Crystal	Functional	Unrelaxed work of separation W_sep [J m⁻²]
monolayer BiOBr on Re(10-10)	ML-r²SCAN+rVV10	0.64
PdBi₂–monolayer SnSe interface	ML-r²SCAN+rVV10	0.46
monolayer BiOI on Os(0001)	ML-r²SCAN+rVV10	0.67
W(100)–monolayer SnSe₂ interface	ML-r²SCAN+rVV10	6.56